At the ML-DFT-r2SCAN level, Cu2Ag3Hf4 (C2/m) shows a cohesive energy with spin-orbit coupling of 4.58 eV/atom.
At the ML-DFT-r2SCAN level, HoOBr (P4/nmm, tetragonal) (at 300 K) shows a lattice thermal diffusivity of 3.15 mm²/s.
At the ML-r2SCAN shifted to the HSE06 gap with spin–orbit coupling level, In2CaBr8 (C2/m, monoclinic) shows an efficiency of an ideal solar cell 0.5 μm thick by direct absorption of 1.6 %.
At the ML-DFT-r2SCAN level, AuNi2AlSc2Zr2 (P21/m, monoclinic) shows a largest spin moment within a sphere of 0.18 μB.
At the ML-r2SCAN+rVV10 shifted to the HSE06 gap level, PdZnK2Br2Cl4 (Cmmm, orthorhombic) shows a birefringence at 589 nm of 0.39.
At the ML-r2SCAN+rVV10 level, the RuAl(110)/WO3(−101) (monoclinic tungsten trioxide structure) interface (remark: this method failed a lab check) shows a contact angle of 131 degrees.
According to ML-r2SCAN+rVV10 shifted to the HSE06 gap, C12F14CuN4O4 (Fdd2, orthorhombic) has a birefringence at 589 nm of 0.210.
According to ML-r2SCAN+rVV10, SnSe (P3m1) has a volume of 28.7 Å³/atom.